compound, method, remark, density [g/cc]
amorphous GeOxNy (N/(N+O) = 0.25), ML-r2SCAN+rVV10, a learned potential made the glass, 4.20
amorphous Ge₂₉S₁₉Se₂₅Te₂₇, ML-r2SCAN+rVV10, a learned potential made the glass, 4.31
"amorphous SnO₂-HfO₂-SrO-SiO₂ (29 mol% HfO₂, 27 mol% SrO and 7 mol% SiO₂, balance SnO₂)", ML-r2SCAN+rVV10, a learned potential made the glass, 6.43
amorphous Ba₀.₈Al₀.₁La₀.₁O₁.₁, ML-r2SCAN+rVV10, a learned potential made the glass, 5.44
"amorphous GeO₂-Y₂O₃-HfO₂ (18.7 mol% HfO₂ and 17 mol% Y₂O₃, balance GeO₂)", ML-r2SCAN+rVV10, a learned potential made the glass, 5.45
amorphous Ge32Si35Te33, ML-r2SCAN+rVV10, a learned potential made the glass, 4.55
amorphous Al₀.₉₂Hf₀.₀₄Ti₀.₀₄O₁.₅₄, ML-r2SCAN+rVV10, a learned potential made the glass, 3.57
"amorphous ZnO-Ga₂O₃-WO₃-In₂O₃ (27.3 mol% WO₃, 17.4 mol% Ga₂O₃ and 6.8 mol% In₂O₃, balance ZnO)", ML-r2SCAN+rVV10, a learned potential made the glass, 5.92
amorphous Ge₁₇Sb₁₂Se₇₁, ML-r2SCAN+rVV10, a learned potential made the glass, 4.49
amorphous Ni78N22, ML-r2SCAN, a learned potential made the glass, 7.93
"amorphous Al₂O₃-SrO (49.3 mol% Al₂O₃, balance SrO)", ML-r2SCAN+rVV10, a learned potential made the glass, 3.54
amorphous Al₀.₅₂Si₀.₄₈OxNy (N/(N+O) = 0.45), ML-r2SCAN+rVV10, a learned potential made the glass, 2.97